compound  space group  functional  predicted bandgap energy [eV]
BaNiS2  I4_1/amd, no. 141  ML-r2SCAN+rVV10  0.44
HfZr10Ta3N12  P-1  ML-r²SCAN  0.00